Rough figures, taken from calculations and perturbed at random

crystal	space group	system	theory	result
monoclinic HfO2	P21/c	nearest-neighbor pair of the O vacancy and substitutional C on the O sublattice	approximate HSE06	ε(-1/-2) referenced to the valence band edge 5.21 eV
4H-SiC	P63mc	B on Si's site next to Ga on Si's site	approximate HSE06	binding energy of the pair in charge state -1 0.07 eV